Machine-learning estimates, not calculations

[ML-predicted HSE] monoclinic HfO₂, N_O–V_Hf pair (remark: shallow levels aren't counted): E(3+/1+) - E_VBM = 1.93 eV
[ML-predicted HSE] 4H-CSi (P6₃mc), As_C–Hᵢ pair: binding energy of the complex for As_C¹⁺ + Hᵢ¹⁺ → (As_C–Hᵢ)²⁺ (positive if bound) = -0.35 eV